# Approximate values from a learned model for materials that may not exist (not first-principles results)

ML-r²SCAN with HSE06's shift run on amorphous Hf75Ba12Si13 oxide (remark: a learned potential made the glass; this method failed a lab check) finished: predicted E_Tauc = 5.64 eV
ML-r²SCAN+rVV10 with HSE06 band edges run on potassium(110)/cubic perovskite-structured potassium tantalate (110) interface finished: Schottky barrier height for electrons = -0.72 eV
ML-r²SCAN+rVV10 run on palladium diselenide monolayer supported on titanium(11-20) finished: ideal work of separation (unrelaxed) = 6.77 J/m2
ML-DFT (r2SCAN) run on amorphous Sr74Bi13Si13 oxide (remark: a learned potential made the glass) finished: zero-frequency dielectric constant = 13.8
ML-DFT (PBEsol) run on orthorhombic CoRh5Al6 in Immm, #71, (1 0 0) face finished: E_vac − EF = 4.94 eV
ML-r²SCAN+rVV10 run on bilayer MgAl2Se4 (remark: this method failed a lab check) finished: work of separation = 0.234 J/m2
ML-DFT (r2SCAN) run on half-Heusler yttrium platinum antimonide finished: isotopically pure average lattice thermal conductivity at 300 K (r2SCAN, BTE) = 4.8 W m⁻¹ K⁻¹
ML-DFT (r2SCAN) run on RbRuF6 in R-3m finished: elastic shear modulus = 9.3 GPa
ML-DFT (r2SCAN) run on monoclinic CsRb3Bi2O5 in Cm, #8 (remark: without LO-TO splitting) finished: maximum zone-center phonon frequency (no LO-TO splitting) = 632 1/cm
ML-r²SCAN+rVV10 run on LaMg3(110) (Fm-3m) on top of sodium telluride (110) (Fm-3m) (remark: this method failed a lab check) finished: work of separation = 0.74 J/m2
ML-DFT (r2SCAN) run on tetragonal RuPdSi2 in P4/mmm, #123, (1 1 1) face finished: E_vac − EF = 4.87 eV
ML-r²SCAN with HSE06's shift run on glassy Al0.68Sr0.21B0.11O1.08N0.21 (remark: a learned potential made the glass; this method failed a lab check) finished: predicted E_Tauc = 4.88 eV